Machine-learning estimates, not calculations

{"formula": "Imm2 Cu2SnTe3(010) on P4/mbm Ta3B2(100)", "xc": "surrogate r²SCAN+rVV10", "work of separation W_sep [J/m2]": 2.6}
{"formula": "film of CuGaSe2(101) on SnSe2(0001)", "xc": "surrogate r²SCAN+rVV10", "work of separation W_sep [J/m2]": 0.3}
{"formula": "Al(001)/OsB2(110) stack", "xc": "surrogate r²SCAN+rVV10", "remark": "this method has passed no lab check, and failed one on pairs that react", "work of separation W_sep [J/m2]": 2.8}
{"formula": "film of V(100) on Pb(100)", "xc": "surrogate r²SCAN+rVV10", "work of separation W_sep [J/m2]": 2.1}